Q: What does ML-r²SCAN+rVV10 give for melt-quenched amorphous Ti<sub>0.35</sub>Zr<sub>0.34</sub>B<sub>0.31</sub>O<sub>1.41</sub>N<sub>0.29</sub> (remark: a learned potential made the glass)?
A: The formation energy is -2.88 eV/atom.

Task: estimate the ML-r²SCAN+rVV10 result for melt-quenched amorphous Ge<sub>53</sub>As<sub>24</sub>Te<sub>18</sub>Sb<sub>5</sub> (remark: a learned potential made the glass).
Answer: formation energy 0.12 eV/atom

Q: What does ML-r²SCAN+rVV10 give for melt-quenched amorphous Ta<sub>2</sub>O<sub>5</sub>-TiO<sub>2</sub>-Sc<sub>2</sub>O<sub>3</sub> (molar ratio 63.2:29.1:7.7) (remark: a learned potential made the glass)?
A: The formation energy is -3.13 eV/atom.

Q: What does ML-r²SCAN+rVV10 give for melt-quenched amorphous ZrO<sub>2</sub>-Bi<sub>2</sub>O<sub>3</sub> (molar ratio 81.7:18.3) (remark: a learned potential made the glass)?
A: The formation energy is -3.01 eV/atom.

Task: estimate the ML-r²SCAN+rVV10 result for amorphous Sn44In41Zr12Ge3 oxide (remark: a learned potential made the glass).
Answer: formation energy -2.01 eV/atom

Q: What does ML-r²SCAN+rVV10 give for melt-quenched amorphous In<sub>2</sub>O<sub>3</sub>-ZnO-Ga<sub>2</sub>O<sub>3</sub>-SnO<sub>2</sub> (molar ratio 30:41.4:12.9:15.7) (remark: a learned potential made the glass)?
A: The formation energy is -1.76 eV/atom.

Q: What does ML-r²SCAN+rVV10 give for melt-quenched amorphous Ga<sub>2</sub>O<sub>3</sub>-La<sub>2</sub>O<sub>3</sub>-ZrO<sub>2</sub> (molar ratio 47.5:22:30.5) (remark: a learned potential made the glass)?
A: The formation energy is -2.81 eV/atom.

Q: What does ML-r²SCAN+rVV10 give for melt-quenched amorphous Al<sub>2</sub>O<sub>3</sub>-GeO<sub>2</sub>-Nb<sub>2</sub>O<sub>5</sub> (molar ratio 68.1:23:8.8) (remark: a learned potential made the glass)?
A: The formation energy is -2.96 eV/atom.

Task: estimate the ML-r²SCAN+rVV10 result for amorphous Si57Al29Na14 oxide (remark: a learned potential made the glass).
Answer: formation energy -2.98 eV/atom

Q: What does ML-r²SCAN+rVV10 give for melt-quenched amorphous Bi<sub>0.79</sub>Sc<sub>0.21</sub>O<sub>1.23</sub>N<sub>0.18</sub> (remark: a learned potential made the glass)?
A: The formation energy is -1.66 eV/atom.

Q: What does ML-r²SCAN+rVV10 give for melt-quenched amorphous SnO<sub>2</sub>-ZnO-SiO<sub>2</sub> (molar ratio 65:20:15) (remark: a learned potential made the glass)?
A: The formation energy is -1.89 eV/atom.

Q: What does ML-r2SCAN give for amorphous Co59Fe23P12B6 (remark: a learned potential made the glass)?
A: The formation energy is -0.05 eV/atom.

Task: estimate the ML-r²SCAN+rVV10 result for amorphous Si75Zn25 oxide (remark: a learned potential made the glass).
Answer: formation energy -2.69 eV/atom

Task: estimate the ML-r²SCAN+rVV10 result for amorphous Ge59Zn30In11 oxide (remark: a learned potential made the glass).
Answer: formation energy -1.71 eV/atom

Q: What does ML-r²SCAN+rVV10 give for melt-quenched amorphous N<sub>12</sub>Si<sub>88</sub> (ρ = 2.462 g/cm³) (remark: a learned potential made the glass)?
A: The formation energy is 0.05 eV/atom.

Task: estimate the ML-r2SCAN result for amorphous Ta39Si30P31 (remark: a learned potential made the glass).
Answer: formation energy -0.29 eV/atom